Crystal	Symmetry	Theory	Minimum principal-axis bare plasma energy ħω_p,min [eV]
La10Ge3P3	P-62m	ML-r2SCAN	1.73
CaBi$_{2}$Sb	P4/mmm	ML-r²SCAN+rVV10	6.70
SrTh$_{2}$Sn$_{2}$Ge	Cmcm	ML-r2SCAN	1.64
Ti$_{2}$CCr	P4/mmm	ML-r2SCAN	2.56
Mn2CeSi2	I4/mmm, no. 139	ML-r2SCAN	1.68
ZrVNi$_{2}$	Amm2	ML-r2SCAN	2.19
ScZr$_{2}$Mn$_{5}$B$_{2}$	P4/mbm	ML-r2SCAN	2.04
Ta$_{4}$CoB	P4/mcc	ML-r2SCAN	2.48
Sr$_{3}$ScMn$_{8}$	R3m	ML-r2SCAN	1.35
AgNi$_{2}$ScTe$_{4}$	I$\bar{4}$2m	ML-r²SCAN+rVV10	1.71
Ba$_{2}$Rh$_{3}$Ir$_{2}$B$_{4}$	Fmmm	ML-r2SCAN	2.69
ScTi$_{2}$TaN$_{4}$	P2/m	ML-r2SCAN	6.39
Ti$_{5}$BSb$_{3}$	P6$_{3}$/mcm	ML-r2SCAN	1.92
CoB$_{2}$Ir$_{18}$Ru$_{3}$	P$\bar{6}$m2	ML-r2SCAN	3.37
WGa$_{5}$Ag$_{4}$	P4/mmm	ML-r2SCAN	4.07
Al2Sc	P6222	ML-r2SCAN	3.50
InSc$_{2}$S$_{4}$	Imm2	ML-r2SCAN	1.20
Ba$_{6}$Au$_{2}$Al	Fmmm	ML-r²SCAN+rVV10	2.42
Ti$_{3}$Zn$_{2}$In	P4/mmm	ML-r2SCAN	2.22
Au3Ga2Al	Cmmm	ML-r2SCAN	7.45
Y3Hf6In3Co7Si5	P4/mmm	ML-r2SCAN	1.17
Sr2Mg5In6GaPd3	C2/m	ML-r2SCAN	3.41
RuIrSi$_{2}$	Cm	ML-r2SCAN	3.01
RhPd$_{7}$	I4/mmm	ML-r2SCAN	5.49